Neural-network predictions for known or invented materials (not calculations)

With ML-r2SCAN meta-GGA, we obtain for thulium chromium silicide (TmCrSi) (space group P-62m) (remark: 4f moments left out) a maximum local magnetic moment of 3.29 μ_B.
Calculations on sodium iron oxide (NaFeO₄) (space group P2₁/c) with ML-r2SCAN+U yield a maximum local magnetic moment of 2.36 μ_B.
Calculations on CuGeO₂(TeO₃) (space group P-1) with ML-r2SCAN+rVV10 yield a maximum local magnetic moment of 0.65 μ_B.
With ML-r2SCAN+U, we obtain for CdLa3MgCoO8 (space group Cm) a maximum local magnetic moment of 1.99 μ_B.
Calculations on In₂₄MoSi₂₃O₇₂ (space group C2) with ML-r2SCAN meta-GGA yield a maximum local magnetic moment of 1.42 μ_B.
With ML-r2SCAN+rVV10, we obtain for RuSn2 (space group C2/m) a maximum local magnetic moment of 0.233 μ_B.
With ML-r2SCAN meta-GGA, we obtain for Fe₄AsS₇ (space group P2₁) a maximum local magnetic moment of 0.85 μ_B.
With ML-r2SCAN meta-GGA, we obtain for cerium zinc silicide (CeZnSi₃) (space group I4mm) a maximum local magnetic moment of 0.91 μ_B.
Calculations on titanium ruthenium phosphide (TiRu₃P₂) (space group Pmc2₁) with ML-r2SCAN meta-GGA yield a maximum local magnetic moment of 0.46 μ_B.
With ML-r2SCAN+U, we obtain for Rb₂Mn(CO₃)₂(O₂) (space group C2/c) a maximum local magnetic moment of 2.52 μ_B.
Calculations on AlCuF8 (space group P-1) with ML-HSE06+D3 yield a maximum local magnetic moment of 0.90 μ_B.
Calculations on intermetallic NaNi₄Rh₂ (space group P4/nmm) with ML-r2SCAN meta-GGA yield a maximum local magnetic moment of 0.90 μ_B.
With ML-r2SCAN+U, we obtain for Tl2NiHfO6 (space group R3) a maximum local magnetic moment of 1.70 μ_B.
Calculations on SrMgNi₂Ge₂O₈ (space group Pm) with ML-HSE06 hybrid DFT yield a maximum local magnetic moment of 1.75 μ_B.
Calculations on intermetallic Fe₄Ir₇ (space group Immm) with ML-r2SCAN meta-GGA yield a maximum local magnetic moment of 3.16 μ_B.
Calculations on UTi₃W₃IO₁₄ (space group P2/c) with ML-r2SCAN meta-GGA yield a maximum local magnetic moment of 1.67 μ_B.